Surrogate-model predictions

Within ML-r2SCAN, the -3 state of the N interstitial in β-Ga2O3 is found to have a migration barrier of 1.51 eV.

Within estimated r2SCAN, interstitially diffusing Fe [+4] in HfO2 (monoclinic) is found to have a kinetic barrier to long-range diffusion of 3.04 eV.

A vacancy of O next to interstitial Li in alpha-quartz SiO2 (space group P3221) was studied in estimated HSE06, where its energy lowering upon pairing, v_O(0) + Li_i(+1) → v_O–Li_i(+1) equals -0.11 eV.

A complex of B at a site normally held by Si and I substituting for Si at nearest-neighbour separation in 4H-SiC was studied in ML-estimated HSE06, where its binding energy (positive if they attract) (B_Si(-1) + I_Si(+1) → B_Si–I_Si(0)) equals 0.82 eV.